Calculated results with some random noise added

{"compound": "rock-salt MgO", "system": "Mg monovacancy adjacent to Sc occupying one Mg site", "method": "approximate HSE06", "+1/0 level, VBM-referenced [eV]": -0.12}
{"compound": "rutile SnO2", "system": "O vacancy paired with interstitial H", "method": "approximate HSE06", "association energy for v_O(+2) + H_i(+1) → v_O–H_i(+3) [eV]": -0.8}
{"compound": "α-Al2O3", "space_group": "R-3c", "system": "one Ga atom in place of a host Al atom adjacent to C at a site normally held by O", "method": "approximate HSE06", "binding energy (positive if they attract) (between neutral defects) [eV]": 0.46}
{"compound": "monoclinic ZrO2", "system": "Ge on Zr's site next to La on Zr's site", "method": "approximate HSE06", "binding energy (positive if they attract) (Ge_Zr(0) + La_Zr(0) → Ge_Zr–La_Zr(0)) [eV]": 0.77}
{"compound": "Hf0.5Zr0.5O2 in hafnia's polar orthorhombic form, with Hf and Zr in alternate (001) planes", "system": "Mg on Hf's site next to Y on Hf's site", "method": "approximate HSE06", "remark": "Mg_Hf–Y_Hf can rearrange into a lower defect; the host may rearrange around Mg_Hf(0)", "binding energy with pair and constituents neutral [eV]": 1.35}
{"compound": "cubic In2O3", "system": "nearest-neighbour pair of a single Al atom replacing In and one Al atom in place of a host In atom", "method": "approximate HSE06", "binding energy (positive if they attract) (Fermi level at mid-gap) [eV]": 0}
{"compound": "wurtzite AlN", "system": "one Ca atom in place of a host Al atom as a nearest neighbour of S occupying one N site", "method": "approximate HSE06", "binding energy associated with Ca_Al(+1) + S_N(+1) → Ca_Al–S_N(+2) [eV]": -0.01}
{"compound": "monoclinic HfO2", "system": "S on O's site next to Sc on Hf's site", "method": "approximate HSE06", "remark": "a level of S_O–Sc_Hf may be missing", "(+3/+1) level measured from the valence band maximum [eV]": 1.8}
{"compound": "hafnon, HfSiO4", "system": "complex of nitrogen on the oxygen site and silicon at a hafnium site", "method": "approximate HSE06", "transition level above valence band (+1/0) [eV]": 2.48}
{"compound": "silicon", "system": "Ge_Si substitutional defect adjacent to a vacancy on the Si sublattice", "method": "approximate HSE06", "defect-pair binding energy for Ge_Si(0) + v_Si(+2) → Ge_Si–v_Si(+2) [eV]": 0.43}
{"compound": "Ga2O3", "space_group": "C2/m", "system": "+3 state of diffusing N interstitials, β-phase", "method": "approximate r2SCAN", "diffusion barrier (along [0 1 0]) [eV]": 0.68}
{"compound": "wurtzite GaN", "space_group": "P63mc", "system": "Be_Ga-P_N complex", "method": "approximate HSE06", "remark": "Be_Ga–P_N can rearrange into a lower defect", "stabilization energy of the pair in Be_Ga(-1) + P_N(0) → Be_Ga–P_N(-1) [eV]": 0.3}
{"compound": "zinc-blende CdTe", "space_group": "F-43m", "system": "Ag_Cd substitution paired with an As_Te substitution", "method": "approximate HSE06", "remark": "the host may rearrange around As_Te(+1)", "energy gain upon Ag_Cd(0) + As_Te(+1) + h⁺ → Ag_Cd–As_Te(+2) [eV]": 0.92}
{"compound": "zinc-blende GaAs", "system": "B interstitial, q = -1", "method": "approximate r2SCAN", "migration energy (in all three dimensions) [eV]": 1}
{"compound": "alpha-SnO", "space_group": "P4/nmm", "system": "vacancy of O next to a vacancy of O", "method": "approximate HSE06", "neutral complex dissociation energy [eV]": 0.07}
{"compound": "4H-SiC", "system": "first-neighbour pair formed by the B-on-C substitution and one B atom in place of a host Si atom", "method": "approximate HSE06", "binding energy of the pair in charge state -1 [eV]": 0.63}
{"compound": "LaAlO3", "system": "Mg(i) [+2], rhombohedral", "method": "approximate r2SCAN", "remark": "2 of the search's elastic bands or relaxations gave no result, which could hide a lower path", "energy barrier for diffusion (excluding formation) (in all three dimensions) [eV]": 0.61}
{"compound": "YOF", "space_group": "R-3m", "system": "interstitial Ni [+2], rhombohedral, unpaired electrons: 2", "method": "approximate r2SCAN", "remark": "In r2SCAN the search met a form with two or more host atoms on other elements' sites, 2.5 eV under the path's top", "kinetic barrier to long-range diffusion (within the (0 0 1) plane) [eV]": 3.09}
{"compound": "2H-WSe2", "space_group": "P63/mmc", "system": "O_Se-Ta_W complex", "method": "approximate HSE06", "0/-1 thermodynamic level (from VBM) [eV]": 0.47}
{"compound": "A-type La2O3", "system": "Ge in place of one La atom paired with a H interstitial", "method": "approximate HSE06", "binding energy at E_F = the host's own trapped hole's level [eV]": 0.44}
{"compound": "cuprite Cu2O", "system": "Na_Cu-V_Cu complex", "method": "approximate HSE06", "complex binding energy, Na_Cu(0) + v_Cu(-1) → Na_Cu–v_Cu(-1) [eV]": 1.03}
{"compound": "wurtzite BeO", "space_group": "P63mc", "system": "B on Be's site next to Li on Be's site", "method": "approximate HSE06", "remark": "B_Be–Li_Be(-6) can rearrange into a lower defect; some electrons of B_Be–Li_Be(-6) may be the host's own; B_Be–Li_Be(-6) may not be converged; B_Be(-4) can rearrange into a lower defect; B_Be(-4) may not be converged", "energy lowering upon pairing, B_Be(-4) + Li_Be(-1) + e⁻ → B_Be–Li_Be(-6) [eV]": -2.16}
{"compound": "2H-MoS2", "space_group": "P63/mmc", "system": "S monovacancy in the first coordination shell of Ti substituting for Mo", "method": "approximate HSE06", "energy of the 0/-1 transition above the valence band top [eV]": -0.51}
{"compound": "rutile GeO2", "system": "As_Ge-H_i complex", "method": "approximate HSE06", "binding energy, neutral complex from neutral partners [eV]": 1.48}